Machine-learning estimates

ML-r2SCAN+rVV10 with HSE06 band edges gives F-43m GaP(110) on P63/mmc MoTe2(0001) an E_v(film) - E_v(substrate) of -0.54 eV.